| Crystal | Space group | Functional | Result |
|---|---|---|---|
| monoclinic Sr3Ca5Mn7TiO24 | No. 8 | ML-HSE | predicted electronic band gap 1.90 eV |
| orthorhombic YF3(010)/cubic BeS(111)B heterointerface | - | ML-r2SCAN+rVV10 with HSE06 band edges | valence-band offset (film minus the substrate) -5.09 eV |